Estimates from a network trained on simulations for known or invented materials:

Crystal & Symmetry & Theory & Estimated band-gap energy [eV] \\
\hline
monoclinic FrKWSe$_{4}$ & P2$_{1}$/m & ML-r2SCAN+rVV10 & 1.67 \\